Source of all values: a machine-learned model estimating the named method's output, not calculations or measurements. Some random noise has been added.

The association energy for neutral pair from neutral constituents (energy released on pairing) that ML-HSE06 assigns to a Fe_Si-Sr_Si pair in zinc blende Si0.5Ge0.5 (ordered alloy phase) is 1.0 eV.
For a film of Au(111) on Ta3N5(011) with 7.1 atoms of chlorine per square nanometre at the interface (remark: not checked against measurements), the separation energy per unit area (after relaxation, impurity kept on the side that minimizes the energy) expected from ML-r2SCAN is 0.40 J m⁻².
If you need the binding energy (positive if they attract) (between neutral defects) for Fe at the Ge position paired with a S interstitial (Fe$_{Ge}$–S$_{i}$) in zinc blende Si$_{0.5}$Ge$_{0.5}$ (No. 216, ordered alloy structure), ML-HSE06 gives 1.0 eV.
The value we adopt for the ML-r2SCAN best-site segregation energy (interface minus semiconductor interior) of phosphorus on the Si sublattice at the interface of Si(110) with an overlayer of Sn (white tin) (remark: an idealized interface) is -0.9 eV.
Applied to Bi at the Ge position complexed with interstitial Cu in zinc-blende Si$_{0.5}$Ge$_{0.5}$ (alloy with ordered site occupancy), ML-HSE06 gives the binding energy (neutral pair from neutral constituents, positive = bound) as 0.33 eV.
ML-HSE06 puts the binding energy for neutral defects (positive if bound) for a complex of chlorine on a lattice site and an interstitial vanadium atom in Si at 1.7 eV.
The short answer is that the ML-r2SCAN+rVV10 relaxed film-substrate work of separation for AgMg(110)/MoB2(10-14) with a sheet density of 2.1e14 boron atoms per cm² between film and substrate (remark: this method has passed no lab check, and failed one on pairs that react) is about 2.39 J m⁻².
This section concerns a pair made of a Se substitutional and interstitial vanadium in diamond-cubic Ge, whose association energy (energy cost of separating the pair) for neutral pair from neutral constituents in ML-HSE06 is 1.3 eV.
The entry for the NbSi2/Ge(110) interface with an extra lithium atom between lattice sites (remark: an idealized interface) records the ML-r2SCAN interface segregation energy (lowest-energy interface site minus semiconductor bulk site) as about -1.12 eV.
